Machine-learning estimates, not calculations

1. α2-Ti₃Al(101̄0)/bcc Na(110): ML-predicted r²SCAN+rVV10 work of separation 1.23 J/m²
2. Fd-3m SrPd2(111) on Pm-3m VTc(111): ML-predicted r²SCAN+rVV10 work of separation 2.5 J/m²
3. tetragonal FeNi(001)/monoclinic Nb₂O₅(001): ML-predicted r²SCAN+rVV10 (remark: this method failed a lab check: work of separation) work of separation 2.08 J/m²
4. R-3m Pt3Te4(0001) on Pm-3m LaZn(111): ML-predicted r²SCAN+rVV10 work of separation 1.54 J/m²
5. tetragonal InGaSb₂(001) [zincblende (100)]/tetragonal BiOCl(001): ML-predicted r²SCAN+rVV10 work of separation 0.3 J/m²
6. CuAu(101) on Sn-ended SrSnO3(010) (orthorhombic perovskite structure): ML-predicted r²SCAN+rVV10 (remark: this method failed a lab check: a work of adhesion's change between two substrates) work of separation 1.3 J/m²
7. Pt₃Sn(111) deposited on shcherbinaite-type V₂O₅(001): ML-predicted r²SCAN+rVV10 (remark: this method failed a lab check: a work of adhesion's change between two substrates) work of separation 0.84 J/m²
8. orthorhombic Nb₂C(201)/tetragonal LaOBr(001): ML-predicted r²SCAN+rVV10 (remark: this method failed a lab check: work of separation) work of separation 0.46 J/m²
9. cubic TaIr₃(111)/α-Al(100): ML-predicted r²SCAN+rVV10 work of separation 4.62 J/m²
10. orthorhombic ZrSi(010)/monoclinic Pt₃Si(101̄): ML-predicted r²SCAN+rVV10 work of separation 3.44 J/m²
11. Cmc21 Y3GaO6(110) on P3121 AlPO4(10-10): ML-predicted r²SCAN+rVV10 work of separation 1.49 J/m²
12. tetragonal Sn(100)/columbite CaNb₂O₆(100): ML-predicted r²SCAN+rVV10 (remark: this method failed a lab check: work of separation) work of separation 0.34 J/m²